Estimated by a model fitted to DFT

Pm-3m Po(100) on Pm-3m YbPd(110); ML-estimated r2SCAN+rVV10; work of separation 1.81 J/m²
cubic CoSi₂(111)/hexagonal ZnS(101̄0) junction; ML-estimated r2SCAN+rVV10 (remark: this method failed a lab check: work of separation); work of separation 1.12 J/m²
cubic PrB₆(111)/cubic CeO₂(111) junction; ML-estimated r2SCAN+rVV10 (remark: this method failed a lab check: work of separation); work of separation 1.46 J/m²
RuAl(110) on TiB(101) (FeB structure); ML-estimated r2SCAN+rVV10 (remark: this method has passed no lab check, and failed one on pairs that react); work of separation 4.02 J/m²